Estimated by a model fitted to DFT

Formula, Space group, Case, Method, Remark, Result
low quartz (SiO2), -, lithium in an interstitial position adjacent to a native oxygen interstitial (Li_i–O_i), ML-predicted HSE, shallow levels aren't counted, transition level above valence band (+1/0) 2.7 eV
AlN, -, niobium at the aluminum position adjacent to potassium in an interstitial position (Nb_Al–K_i), estimated HSE, shallow levels aren't counted, transition level above valence band (+1/0) 4.57 eV
β-Ga2O3, C2/m, Ba on Ga's site next to interstitial Mn, ML-estimated HSE, shallow levels aren't counted, transition level above valence band (+1/0) 3.04 eV
theta-Al2O3, "C2/m, No. 12", cadmium at the aluminum position adjacent to phosphorus at the oxygen position (Cd_Al–P_O), ML-predicted HSE, shallow levels aren't counted, transition level above valence band (-1/-2) 3.87 eV
GaN, -, beryllium at the gallium position adjacent to strontium at the gallium position (Be_Ga–Sr_Ga), ML-predicted HSE, shallow levels aren't counted, transition level above valence band (-1/-2) 1.58 eV
2H-MoS2, -, beryllium at the molybdenum position adjacent to nitrogen in an interstitial position (Be_Mo–N_i), ML-HSE, shallow levels aren't counted, transition level above valence band (-1/-2) 0.91 eV
monoclinic HfO2, "P21/c, No. 14", iron at the hafnium position adjacent to scandium at the hafnium position (Fe_Hf–Sc_Hf), ML-HSE, shallow levels aren't counted, transition level above valence band (-2/-3) 3.63 eV
cubic Sc2O3, "Ia-3, No. 206", fluorine at the oxygen position adjacent to tantalum at the scandium position (F_O–Ta_Sc), ML-HSE, shallow levels aren't counted, transition level above valence band (+3/+2) 4.18 eV